Estimates for ideal, clean interfaces

With ML-estimated r²SCAN+rVV10, we obtain for Pm-3m TmTl(110) on P63/mmc Co(0001) a work of interfacial separation of 3.02 J m-2. Calculations on the cubic Laves phase YRh2(110)/chalcopyrite CaGeN2(001) interface with ML-estimated r²SCAN+rVV10 (remark: this method failed a lab check: work of separation) yield a work of interfacial separation of 2.82 J m-2. With ML-estimated r²SCAN+rVV10, we obtain for the hexagonal Zr5Al3C(10-10)/cubic Cu3NbSe4(110) interface (remark: this method failed a lab check: work of separation) a work of interfacial separation of 1.97 J m-2. With ML-estimated r²SCAN+rVV10, we obtain for Pd(111) on TaN(110) (rock salt structure) (remark: this method has passed no lab check, and failed one on pairs that react) a work of separation (WoS) of 4.37 J m-2. Calculations on the tetragonal Pt2Si(112)/tetragonal LaOBr(001) interface with ML-estimated r²SCAN+rVV10 (remark: this method failed a lab check: work of separation) yield a work of interfacial separation of 0.35 J m-2. With ML-estimated r²SCAN+rVV10, we obtain for the hexagonal Mo2GaC(0001)/cubic CeO2(110) interface (remark: this method failed a lab check: work of separation) a work of interfacial separation of 2.66 J m-2. With ML-estimated r²SCAN+rVV10, we obtain for Pb(111) on MgGa2O4(001) (spinel structure) (remark: this method failed a lab check: a work of adhesion's change between two substrates) a work of separation (WoS) of 0.41 J m-2. With ML-estimated r²SCAN+rVV10, we obtain for the orthorhombic Ag3Sn(021)/orthorhombic BaAg2(112) interface a work of interfacial separation of 1.51 J m-2.